Q: What does ML-HSE06 give for RbInW2O8 (C2/c)?
A: The predicted bandgap is 4.9 eV.

Task: estimate the ML-HSE06 result for Ca2BPO6 (P21/m).
Answer: electronic dielectric constant 2.8

Task: estimate the ML-r2SCAN+rVV10 result for the (10-10) surface of K6ReP4 (P63mc).
Answer: surface energy γ 0.3 J/m^2

Q: What does ML-r²SCAN give for the YRh5–Si(110) interface?
A: The interfacial energy σ is -3.3 J/m^2.